Machine-learning estimates, not calculations

When the complex formed by the C interstitial and the H interstitial (C_i–H_i) in monoclinic HfO2 is calculated with estimated HSE06 (remark: shallow levels aren't counted), the charge-state transition level (+1/-1) under the CBM is 2.57 eV.

We ran ML-predicted HSE06 on Li on Si's site next to interstitial K in alpha-quartz SiO2 in P3221 (remark: shallow levels aren't counted) and found that its charge-state transition level (0/-1) under the CBM is 4.81 eV.

We ran ML-estimated HSE06 on the complex formed by an In substitutional on Ga and a Zr substitutional on Ga (In_Ga–Zr_Ga) in zinc-blende GaP (remark: shallow levels aren't counted) and found that its charge-state transition level (0/-1) under the CBM is 0.07 eV.

We ran ML-predicted HSE06 on the complex formed by a Be substitutional on Ga and a P substitutional on Ga (Be_Ga–P_Ga) in beta-Ga2O3 in C2/m, #12 (remark: shallow levels aren't counted) and found that its charge-state transition level (+1/-1) under the CBM is 0.12 eV.